Estimates, from a fitted model

ML-estimated Debye temperature Θ_D [K]
CaAs2Pt2, 210
YBe13, 1009
Li2.66Rh5Ge0.2Si1.8, 447
LaPd3Au, 234
SiO1.95Te0.05, 527
Ba0.85Ir3.25Rh0.75As12, 314
LaRhSb3, 245
HoPtAs, 253
TiAg2Sb2, 202
Li0.06Na0.94S2, 256
Tl2In2TeS3, 155
MgHfSi [Pnma], 392
HoB3.8Co0.2, 689
Yb3V3SO15, 410
CaV2As2, 312
LaGe3Pt, 278
KAl13, 414
Mn1.93Ni1.07Sn, 299
Ta4Pd3Se16, 187
Hf5Sn4, 270
Ni0.2Co0.8, 454
SrOs4B12, 586
Pt3Sn2, 235
Y2TlPd3Pb, 199
La2FeNi4Sn2N3, 321
Ba0.15Y0.85, 189
SmGeTe3, 178
Pd3Si2, 307
CaAlSb, 280
BaAg2SnO4, 241
MnNi2Si, 351
HoSi2Fe2 [I4/mmm, no. 139], 417